# Machine-learning estimates for materials that may not exist (not first-principles results)

Calculations on Ag₂PbICl₃ in Cm with ML-r2SCAN+rVV10 shifted to the HSE06 gap yield an estimated onset above band gap of 0.25 eV.
Calculations on HgAlSeBr in P3m1 with ML-r2SCAN+rVV10 yield a distance to the next valence band of 1.62 eV.
With ML-r2SCAN, we obtain for Zr6Zn5Al in Cm a bulk over shear modulus of 2.7.
Calculations on the hexagonal Tb(0001)/cubic RuSi(100) interface with ML-r2SCAN+rVV10 with HSE06 band edges (remark: this method failed a lab check; 4f levels left out) yield a hole barrier of 0.2 eV.